Rough figures, taken from calculations and perturbed at random.

In the case of Co Σ3(111) with N_Co at the tight GB site (4× cell), the segregation energy per defect from approximate r²SCAN (Ansatz, mesh ang: 32) is about 0.82 eV.
Note that the approximate HSE06 metastable transition level below conduction band (+2/+1) for v_Si in HfSiO4 (I4_1/amd) (remark: v_Si(+2) can rearrange into a lower defect; the host may rearrange around v_Si(+2); v_Si can rearrange into a lower defect) is about 6.78 eV.
With exchange and correlation described by approximate r2SCAN, the metastable transition level above valence band (+3/+2) for Ga_i-P_N in GaN is 1.46 eV.
Within approximate r2SCAN, the binding energy (positive if they attract) (Na_Sr(-1) + Sc_Ti(-1) → Na_Sr–Sc_Ti(-2)) for Sc_Ti-Na_Sr in tetragonal SrTiO3 (I4/mcm) (remark: sensitive to the host's soft mode; the perfect host can distort, which the reference lacks) comes to 0.2 eV.
Property: segregation energy (from the interior of GaAs); system: iron substituted for aluminum or gallium at the interface between Al0.5Ga0.5As and the GaAs(001) substrate (1.56×10¹⁴ cm⁻²); approximate HSE06 value: about 0.00 eV.
Approximate PBE0 predicts the transition level above valence band (-1/-2) for N_O-Al_Si in ZrSiO4 (I4_1/amd) to be 4.11 eV.
Estimated segregation energy per defect for a Σ17(223) grain boundary in Cu with S for its roomy atom, in a 2-fold cell (approximate r²SCAN (VASP, on a learned potential's structure, coarse mesh)): -0.6 eV.
Turning to the B-doped a-Ni0.50Si0.50/Si contact (sample 1, dopant on Si site 1 in plane 3, with 4 Si neighbors), the approximate r²SCAN (Ansatz, unrelaxed) shift of the electron barrier amounts to 0.34 eV.
The short answer is that the approximate r2SCAN partition energy (inside In0.5Al0.5P less inside In0.5Ga0.5P) for B_Al, B_Ga or B_In at the In0.5Al0.5P/In0.5Ga0.5P(001) interface (1.55×10¹⁴ cm⁻²) is about 0.15 eV.
Density functional theory with approximate r2SCAN puts the binding energy (positive if they attract) (C_O(+1) + Lu_Hf(-1) → C_O–Lu_Hf(0)) for Lu_Hf-C_O in m-HfO2 at about 0.5 eV.
The transition level above valence band (0/-2) that approximate PBE0 assigns to Cu_i-Lu_Hf in monoclinic HfO2 (P2_1/c) is about 5.57 eV.
Note that the approximate r²SCAN+rVV10 with HSE06 band edges conduction offset (film less substrate) for Ia-3 Gd2O3(110) on Fd-3m Si(110) (remark: 4f levels left out) is about 0.86 eV.
Result for Co diffusing interstitially in polar orthorhombic HfO2 (neutral, unpaired electrons: 1), approximate HSE06 level, migration barrier (along [0 0 1]): 1.96 eV.
[approximate r²SCAN+rVV10] The work of separation for CuAu (101) on top of B-terminated ZrB2 (0001) (aluminium diboride type) is 3.2 J/m².
As for 1L-MoTe2/1L-CdPSe3 (remark: this method failed a lab check: barrier for holes), the hole barrier from the lower sheet into the upper with approximate r²SCAN+rVV10 with HSE06 band edges comes out at -1.28 eV.
Entry for Zn diffusing interstitially in orthorhombic YF3 (+2 charge state): approximate r2SCAN upper bound on the migration barrier (in all three dimensions) = about 1.87 eV.
If you need the solute-vacancy binding energy (positive if they attract) for the In–vacancy pair moving on the Ti sublattice in hcp Ti, approximate r2SCAN gives about 0.2 eV.
